| compound | symmetry | method | electron band mass [m_e] |
|---|---|---|---|
| Gd3BiO4Br4 | Amm2, no. 38 | ML-r²SCAN+rVV10 | 4.8 |
| Mg3Te2S | Immm, no. 71 | ML-r²SCAN+rVV10 | 0.31 |
| CaHg2Cd2Se5 (calcium mercury cadmium selenide) | I-4m2, no. 119 | ML-r²SCAN+rVV10 | 0.096 |
| LaZnInSe3 (lanthanum zinc indium selenide) | Pnma, no. 62 | ML-r²SCAN | 0.76 |
| LiGaPH | P3m1, no. 156 | ML-r²SCAN | 0.36 |
| Cs4Rb2Zr3Se3S6 | P-1 | ML-r²SCAN+rVV10 | 2.51 |
| KGaP4N8 | P1, no. 1 | ML-r²SCAN+rVV10 | 0.90 |
| C10H10Cl4CaN2 | C2/c, no. 15 | ML-r²SCAN+rVV10 | 6.7 |